Surrogate-model predictions (not calculations)

Within ML-DFT (r2SCAN), Al4In2N21Ta9 (C222, no. 21) is found to have a mean κ_lat at 300 K with no phonon–isotope scattering (r2SCAN phonon BTE) of 15.1 W/mK.
Al2ErHf2O11P (R-3m, no. 166) was studied in ML-DFT (r2SCAN), where its mean κ_lat at 300 K with no phonon–isotope scattering (r2SCAN phonon BTE) equals 5.2 W/mK.
Within ML-r2SCAN+U, Ca2NiO6Te (P21/c, no. 14) (T/K = 300) is found to have a κ_lat without phonon-isotope scattering of 5.7 W/mK.
Within ML-r2SCAN+U, BaH6O6Sn2 (R-3, no. 148) (T/K = 300) is found to have a κ_lat without phonon-isotope scattering of 1.58 W/mK.
AmCrILaO12V2 (P-1, no. 2) was studied in ML-DFT (r2SCAN), where its mean κ_lat at 300 K with no phonon–isotope scattering (r2SCAN phonon BTE) equals 2.29 W/mK.
Within ML-DFT (r2SCAN), Bi3Cl3MoO6 (P21/m, no. 11) (temperature: 300) is found to have a mean κ_lat at 300 K with no phonon–isotope scattering (r2SCAN phonon BTE) of 1.56 W/mK.
Ac3FeGa2O9 (I-42m, no. 121) (T/K = 300) was studied in ML-DFT (r2SCAN), where its κ_lat without phonon-isotope scattering equals 3.7 W/mK.
Within ML-DFT (r2SCAN), LuNbO4 (lutetium orthoniobate) (I41/a, no. 88) (T/K = 300) is found to have a κ_lat without phonon-isotope scattering of 4.0 W/mK.
CdHgIn2Se5 (C2, no. 5) (T/K = 300) was studied in ML-r2SCAN+rVV10, where its κ_lat without phonon-isotope scattering equals 0.98 W/mK.
Br18K2Nb6Sr (R-3, no. 148) (T/K = 300) was studied in ML-DFT (r2SCAN), where its κ_lat without phonon-isotope scattering equals 0.50 W/mK.
CaTiO3 (calcium titanium trioxide) (R-3, no. 148) was studied in ML-r2SCAN+rVV10, where its mean κ_lat at 300 K with no phonon–isotope scattering (r2SCAN phonon BTE) equals 8.3 W/mK.
Within ML-DFT (r2SCAN), AgBaGaSe3 (P63/m) is found to have a mean κ_lat at 300 K with no phonon–isotope scattering (r2SCAN phonon BTE) of 0.64 W/mK.
AgS6YZn4 (Fddd, no. 70) (temperature: 300) was studied in ML-DFT (r2SCAN), where its mean κ_lat at 300 K with no phonon–isotope scattering (r2SCAN phonon BTE) equals 1.16 W/mK.
CaCl2 (calcium dichloride) (Fm-3m, no. 225) (T/K = 300) was studied in ML-r2SCAN+rVV10, where its κ_lat without phonon-isotope scattering equals 3.7 W/mK.
V2O5 (Pmmn) (temperature: 300) was studied in ML-DFT (r2SCAN), where its mean κ_lat at 300 K with no phonon–isotope scattering (r2SCAN phonon BTE) equals 6.4 W/mK.
Within ML-DFT (r2SCAN), BeCdSe2 (I-42d, no. 122) (temperature: 300) is found to have a mean κ_lat at 300 K with no phonon–isotope scattering (r2SCAN phonon BTE) of 7.6 W/mK.